Surrogate-model predictions

With ML-estimated HSE06, we obtain for the nearest-neighbour pair of substitutional N on the O site and substitutional C on the Cu site in cuprite Cu2O (remark: shallow levels aren't counted) a transition level for +1/0 relative to the VBM of 0.09 eV. Calculations on an extra O atom between lattice sites paired with a single Be atom replacing Hf at nearest-neighbour distance in monoclinic HfO2 with ML-HSE06 (remark: shallow levels aren't counted) yield a -1/-2 thermodynamic level (from VBM) of 1.97 eV.